Estimates for ideal, clean interfaces

Compound; Method; Work of interfacial separation [J m-2]
Fm-3m Co(100) on P4/mmm MnPt(110); ML-predicted r²SCAN+rVV10; 4.1
I222 Ag2BaSnS4(010) on Cmcm La3TaO7(110); ML-predicted r²SCAN+rVV10; 0.9
CsCl-type HoMg(110) on orthorhombic Zr2Se(100); ML-predicted r²SCAN+rVV10; 1.8
L12 VRh3(100) on hexagonal Mg(0001); ML-predicted r²SCAN+rVV10; 3.5